ML estimates for possibly hypothetical materials.

## Hf3O3N2 (Cmc21)
ML-r²SCAN results
distance to the next conduction band: 0.07 eV

## WTe2O6 (No. 15)
ML-r2SCAN+rVV10 results
distance to the next conduction band: 0.15 eV